compound	space group	method	shear elastic modulus [GPa]
Rb3LaF6	P21/c	ML-DFT (r2SCAN)	9.7
Ba3Gd2IrO9	P-3m1, trigonal	ML-r2SCAN+rVV10	66